# Output of a DFT surrogate for known or invented materials (not simulated directly)

ML-r2SCAN+rVV10 run on ML SnSe2 contacted by NiSi2(110) finished: work of separation without relaxation = 0.51 J m-2
ML-HSE run on CuAsO2 in Pmm2, oxygen on the arsenic site (remark: further charges may be stable) finished: ε(+1/0) − Ev = 0.30 eV
ML-r²SCAN run on La-Pt compound LaPt2 in Fd-3m, pair of Pt_La and La_Pt antisite defects, charge: 0 finished: defect formation energy E_form of a closely spaced antisite pair = 3.82 eV
ML-r²SCAN run on lutetium aluminum oxide (Lu3AlO6) in R-3 finished: static dielectric constant κ = 11.7
ML-r2SCAN+rVV10 run on Bi0.48As0.33Zn0.19 glass (remark: a learned potential made the glass) finished: ρ = 7.19 g/cm^3
ML-r²SCAN run on rhodium phosphide (RhP2) in P21/c, (100) face, from the bulk band edges finished: ionization potential = 5.32 eV
ML-r2SCAN+rVV10 run on amorphous Nb72W28 oxide (remark: a learned potential made the glass) finished: formation energy E_f = -2.60 eV atom⁻¹
ML-r2SCAN+rVV10 with HSE06 band edges run on cubic Ag2O(100)/orthorhombic BaSiO3(001) heterojunction finished: valence band step from BaSiO3 to Ag2O = 1.83 eV
ML-r²SCAN run on Hg2Hf2GeO8 in Cmm2 (remark: without LO-TO splitting) finished: highest phonon wavenumber at q = 0 (without LO–TO splitting) = 790 1/cm
ML-r²SCAN run on Na2Hf2Zn3GeO10 in Ibam finished: hole mass = 2.01 m0
ML-r2SCAN with HSE06 band edges run on copper niobium sulfide (Cu3NbS4) in P-43m, hydrogen interstitial defect (remark: further charges may be stable) finished: ε(+1/0) − Ev = 1.43 eV
ML-r²SCAN run on rubidium mercury oxide (RbHg2O6) in Fd-3m finished: G-modulus = 17.3 GPa
ML-HSE06 + SOC run on Ga0.6875In0.3125As/In0.125Al0.3125Ga0.5625As heterostructure on InP(001) (remark: this method failed a lab check) finished: valence band step from In0.125Al0.3125Ga0.5625As to In0.3125Ga0.6875As = 0.10 eV
ML-r²SCAN run on Fe6TeO12 in R-3 finished: G-modulus = 83 GPa
ML-r2SCAN+rVV10 run on PbAlBrCl4 in C2/m, neutral chlorine monovacancy, Cl-rich finished: formation energy = 3.62 eV
ML-r2SCAN+rVV10 with HSE06 band edges run on ML antimonene contacted by Co(10-10) (remark: this method failed a lab check) finished: n-type barrier height = 0.90 eV
ML-r²SCAN run on Ca0.5Ni0.37Nb0.13 glass (remark: a learned potential made the glass) finished: ρ = 3.41 g/cm^3
ML-r2SCAN+rVV10 run on Cmcm Hf3AlN(001) on Fm-3m HgF2(110) (remark: this method failed a lab check) finished: work per unit area to separate the interface into two free surfaces = 5.19 J m-2
ML-r2SCAN+U+rVV10 run on AlCr2O8(NO2) in C2/m finished: hole mass = 4.6 m0
ML-r2SCAN+rVV10 run on NiPd2Se4 in C2/m finished: incompressibility = 91 GPa
ML-r²SCAN run on Ba4Sr2Ca3Cr3O18 in C222 finished: static dielectric constant κ = 17.7
ML-r²SCAN run on BaH6F8 in P-62c, at 300 K finished: isotopically pure κph = 1.43 W m-1 K-1
ML-HSE run on barium beryllium zirconium oxide (BaBe2Zr2O7) in Pmn21, native oxygen interstitial (remark: further charges may be stable) finished: ε(+1/0) − Ev = 0.94 eV
ML-r2SCAN+rVV10 run on Ba-Pt-Au compound Ba30Pt9Au7 in C2/m finished: G-modulus = 7.5 GPa